Output of a DFT surrogate for materials that may not exist:

## Ag3O2(FO4) [Cmc21]
ML-HSE06 results
estimated energy gap: 0.70 eV

## SrEuBr4 [P2/m]
ML-HSE06 results
estimated energy gap: 3.27 eV

## Tl2Pb2S3 [C2/m]
ML-HSE06 results
estimated energy gap: 0.85 eV

## KLiH3Pt [P21/c]
ML-evGW0 results
estimated energy gap: 2.68 eV

## Li3GaGeO5 [Pna21]
ML-HSE06 results
estimated energy gap: 5.37 eV

## Y4CrOS6 [Pmn21]
ML-HSE06 results
estimated energy gap: 1.98 eV

## La7ScPa8O8N16 [P1]
ML-HSE06 results
estimated energy gap: 2.66 eV

## La12H21NO2 [P-1]
ML-HSE06 results
estimated energy gap: 0.00 eV

## C12H11NO2S2 [P-1]
ML-HSE06 results
estimated energy gap: 3.16 eV

## Sr2TaWO6 [Fm-3m]
ML-HSE06 results
estimated energy gap: 0.77 eV

## CaZr2O5 [Cmcm]
ML-GW (G0W0@r2SCAN) results
estimated energy gap: 6.66 eV

## La16Mo7O44(TeO4) [Cm]
ML-HSE06 results
estimated energy gap: 4.67 eV

## KAg2NbS4 [I-42m]
ML-QSGW results
estimated energy gap: 2.59 eV

## K3US4 [P2/c]
ML-HSE06 results
estimated energy gap: 2.47 eV

## AlSF [Pmn21]
ML-HSE06 results
estimated energy gap: 4.89 eV

## CH4O7S2Pu [P-1]
ML-HSE06 results
estimated energy gap: 3.04 eV

## Sr2MgBiAs [P21/m]
ML-HSE06 results
estimated energy gap: 1.21 eV

## MgIn2GeP4 [Pmn21]
ML-HSE06 results
estimated energy gap: 2.00 eV

## GaTaO4 [I41md]
ML-G0W0 with spin-orbit coupling results
estimated energy gap: 4.50 eV

## Ra3Gd2MoO9 [P-3m1]
ML-HSE06 results
estimated energy gap: 3.01 eV

## YHf5ScO4 [Immm]
ML-HSE06 results
estimated energy gap: 0.00 eV

## Ni23OsO24 [P-3m1]
ML-HSE06 results
estimated energy gap: 2.03 eV

## Sr3EuW2O8 [Amm2]
ML-HSE06 results
estimated energy gap: 0.13 eV

## Rb2BiOs3Te12 [C2]
ML-HSE06 results
estimated energy gap: 0.15 eV

## Cs2YMo(SH)S4 [Pmm2]
ML-HSE06 results
estimated energy gap: 1.83 eV

## FrCsNb2P4O16 [P-1]
ML-HSE06 results
estimated energy gap: 4.64 eV

## Cs7Ti4H4 [I-43m]
ML-HSE06 results
estimated energy gap: 0.23 eV

## InSiVO6 [P42nm]
ML-HSE06 results
estimated energy gap: 2.18 eV

## Ga2HfF6 [P42/mnm]
ML-HSE06 results
estimated energy gap: 4.62 eV

## Rb3GdHf3MgAu2O11 [P-1]
ML-HSE06 results
estimated energy gap: 3.78 eV

## Ba2SrSi2O6F2 [R3]
ML-HSE06 results
estimated energy gap: 6.54 eV

## MgN2 [P42/mnm]
ML-HSE06 results
estimated energy gap: 1.58 eV